Surrogate-model predictions

Co₂MnGa(100)/CuBS₂(101) interface by estimated r2SCAN+rVV10 (remark: this method failed a lab check: work of separation) -> separation work 2.33 J m-2
Ta₃AlC₂(0001)/NbBO₄(110) interface by estimated r2SCAN+rVV10 (remark: this method failed a lab check: work of separation) -> separation work 3.21 J m-2